Estimates, from a fitted model

Columns: ML-estimated band gap [eV]; ML-estimated Debye temperature θ_D [kelvin]
CsC2N3, 5.47 170
Cr₁.₉₈Se₂.₈S₀.₂, 0.76 290
Cd₀.₉₈Zn₀.₀₂Te, 1.51 160
La₀.₉Nd₀.₁OI, 4.64 200
Mn₀.₉Cu₀.₁F₂, 6.21 390
PbTe0.4S0.6, 0.37 180
NaErH₄, 3.76 390
SnP₄O₁₂, 5.82 450
Sr₃PN, 1.31 330
Zr₀.₉₉Sr₀.₀₁F₄, 8.41 440
Mg2Ir3O8, 0.40 410
Ga₂Cu₂GeS₆, 2.28 320
Ga₂Sn₀.₉₆Si₀.₀₄GeS₆, 2.19 240
LiGdTe₂, 1.74 190
RbLi3YTaO6, 4.79 430
K₀.₂Rb₀.₈SnAs, 0.62 190
Zn0.986Br0.755Sb0.2202Bi0.0389, 2.07 180
Hf2.4Hg0.6O4 (Pbam), 2.68 340
AgB3, 1.69 540
Ag1.75Na0.25W2O7, 3.02 250
YAl₃Hg₂O₈, 3.44 390
Zn₀.₈Cd₃.₂HgTe₅, 0.97 160
Cr2Br2CN2, 2.02 250
Cu₂HgGe₀.₉₆Si₀.₀₄S₄, 1.44 270